Estimates, from a fitted model

# ML-estimated bulk modulus [GPa]; ML-estimated volume per atom [Å³]; ML-estimated formation enthalpy [eV/atom]
CaSn2 = 39.3, 29.1, -0.51
Cmce Ba2LiFeSi2 = 36.3, 25.2, -0.42
Na6PbSe5 = 24.1, 25.9, -1.01
V2Tl = 121, 16.36, 0.13
Mn2.18Ni0.25Fe0.47Ca0.12Al1.98Si3O12 = 177, 9.80, -2.90
SiH4O4 = 28.9, 9.19, -1.74
LaMn3 = 61, 19.02, -0.08
BaZn(GeO3)2 = 81, 14.11, -2.27
I4/mmm GaIr12 = 342, 14.14, -0.04
ZnBiBrO2 = 48.4, 18.82, -1.37
DySb2 = 62, 26.8, -0.85
Li3Tl8VSe6S6 = 26.6, 25.9, -0.54
Mo5Cl3 = 72, 18.12, -0.43
P2Te = 27.2, 24.8, -0.05
Ba2Sr2Sb2O = 40.4, 32.4, -1.74
Mo0.995W0.005Se2 (No. 194) = 45.5, 20.0, -0.80
MgSnF6 = 17.0, 13.50, -3.20
Imma Y0.96Tm0.04Ir2 = 207, 17.76, -0.67
BiZnO(PO4) = 75, 12.87, -2.02
LaNbSnB = 97, 20.6, -0.58
Ta0.05W0.95 = 314, 15.87, -0.02
K1.77Na0.23MgC2O6 = 55, 12.27, -2.15
Pd0.5Ne0.5 = 56, 14.10, -0.28
CsCSO = 14.7, 24.9, -1.16